Estimates, from a fitted model

Columns: ML-estimated Debye temperature [kelvins]; ML-estimated bulk modulus [gigapascals]; ML-estimated linear thermal expansion coefficient [10⁻⁶/K]
BaGdLiTe3, 180 32.6 17.4
Ba0.14Sr0.86Pb3, 130 36.6 21.8
FeMn2Te2, 190 36.7 15.2
La2FeAlO6, 510 183 9.4
CoNi7, 460 190 12.7
YbAs4Hf6, 260 130 9.6
P2Pt3, 240 205 9.7
LaNi2P0.72Ge1.28, 340 116 13.4
Er3Si7S [Cmcm], 410 96 11.5
Nb2.56Al1.44 [Pm-3n], 410 168 8.5
HoW2Sb4 [I4/mmm], 240 100 10.0
LuMnGe, 290 99 13.0
HoCrSi, 330 93 10.6
Cs3H6Lu, 170 13.4 22.5
Mg2Sn0.7Si0.3, 390 45.6 15.2
Yb2Pt3B, 210 169 10.9
Hf0.91Nb0.09, 190 103 7.5
Ta1.28Ru0.72, 330 257 6.4
PbNi3N, 250 153 13.1
SrMg2P2, 420 55 12.4
LaIn2Cu3Pd2, 230 102 16.0
Si2Se, 320 37.8 9.3
InSiPd2, 240 135 15.8
CI5, 100 8.4 35.8